At the ML-r2SCAN with HSE06 band edges level, interstitial Li in LiSrLuS3 [C2/m] (remark: further charges may be stable) shows a (0/+) level relative to the valence band maximum of 2.6 eV.
At the ML-r2SCAN with HSE06 band edges level, an oxygen monovacancy in LaGaO₃ (lanthanum gallium oxide) [Cmcm] (remark: further charges may be stable) shows a (0/+) level relative to the valence band maximum of 2.8 eV.
At the ML-DD-RSH-CAM level, a silicon-for-gallium substitution in SrGa₂O₄ (strontium gallate) [P2₁/c] (remark: further charges may be stable) shows a (0/+) level relative to the valence band maximum of 6.6 eV.
At the ML-HSE06 level, a sulfur-for-fluorine substitution in NH₄CsF₂ [Pnma] (remark: further charges may be stable) shows a (0/+) level relative to the valence band maximum of 3.4 eV.